Estimated by a model fitted to DFT

| crystal | functional | remark | work of separation [J/m²] |
|---|---|---|---|
| hexagonal Co(10-10)/Sb2Te2Se(0001) | estimated r²SCAN+rVV10 | this method failed a lab check: work of separation | 1.32 |
| HoTl(100)/FeSn(0001) | estimated r²SCAN+rVV10 | - | 3.07 |
| CaF2(111)/Ag2BaGeS4(100) | estimated r²SCAN+rVV10 | - | 0.46 |
| Pm-3m TiTc(100) on Fm-3m LiH(100) | estimated r²SCAN+rVV10 | this method failed a lab check: work of separation | 1.45 |
| LaB6(111)/Al(111) | estimated r²SCAN+rVV10 | - | 1.29 |
| Pnnm CrB4(001) on C2/m Nb6C5(11-1) | estimated r²SCAN+rVV10 | - | 3.88 |
| HfN(100)/C-type Pr2O3(110) | estimated r²SCAN+rVV10 | this method failed a lab check: work of separation | 1.66 |
| SrHg(111)/YH2(111) | estimated r²SCAN+rVV10 | - | 1.01 |
| Sr2Nb5O9(001)/TiSe2(0001) | estimated r²SCAN+rVV10 | - | 1.39 |
| Mn2Au(103)/PdHg(101) | estimated r²SCAN+rVV10 | - | 2.31 |
| tetragonal YSi2(001)/SrHfO3(010) | estimated r²SCAN+rVV10 | this method failed a lab check: work of separation | 1.29 |
| PaN(100)/Fe2O3(10-11) | estimated r²SCAN+rVV10 | this method failed a lab check: work of separation | 3.36 |
| Be(10-11)/WSi2(101) | estimated r²SCAN+rVV10 | - | 3.4 |
| MgPd(110)/Ga2Se3(010) | estimated r²SCAN+rVV10 | this method failed a lab check: work of separation | 1.36 |
| PmPo(100)/Ag(100) | estimated r²SCAN+rVV10 | - | 1.44 |
| CoGa(110)/Ta3Al2C(110) | estimated r²SCAN+rVV10 | - | 3.7 |
| HfN(100)/Nb3B4(001) | estimated r²SCAN+rVV10 | - | 5.41 |
| cubic CuI(110)/Sr3GeO(100) | estimated r²SCAN+rVV10 | - | 0.63 |
| HfO2(001) (baddeleyite type)/Ti(0001) interface | estimated r²SCAN+rVV10 | this method failed a lab check: a work of adhesion's change between two substrates | 3.02 |
| LiPb(11-20)/TiSi2(021) [Cmcm] | estimated r²SCAN+rVV10 | - | 1.32 |
| Fm-3m NdS(100) on Cmcm Sr2Ta2O7(010) | estimated r²SCAN+rVV10 | this method failed a lab check: work of separation | 0.95 |
| KAuO2(010)/AlAs(110) | estimated r²SCAN+rVV10 | - | 0.36 |
| Ba2ZnBi2(010)/ScN(100) | estimated r²SCAN+rVV10 | - | 0.58 |
| Pnnm CuSe2(010) on Fm-3m Pt(100) | estimated r²SCAN+rVV10 | - | 2.16 |